# Predictions of a model fitted to DFT for real and hypothetical materials (not simulated directly)

With ML-r2SCAN+rVV10, we obtain for BaAl4GeTe8 in C2, no. 5 (temperature: 300) an isotropic average of the lattice thermal conductivity tensor at room temperature without isotopic disorder (phonon Boltzmann equation, r2SCAN meta-GGA) of 0.55 W/mK.
With ML-r2SCAN, we obtain for Ca2AcScAg2Se6 in P21/m (at 300 K) a monoisotopic lattice thermal conductivity of 0.77 W/mK.